# Predictions of a model fitted to DFT for possibly hypothetical materials

formula  space group  system  method  remark  result
Ta2SbS10  P21212  -  ML-HSE06  -  high-frequency dielectric constant 5.39
hexagonal Y3CuGeS7  No. 173  F substitutional on S (F_S), at the chemical potential limit most favorable to the defect  ML-r2SCAN with HSE06 band edges  further charges may be stable  defect formation energy at mid-gap 1.50 eV
orthorhombic AgMnF4·H2O  No. 62  -  ML-r2SCAN+U  -  shear modulus 15.9 GPa
triclinic BiAl7V24O72  No. 2  -  ML-r²SCAN  -  shear modulus 35.6 GPa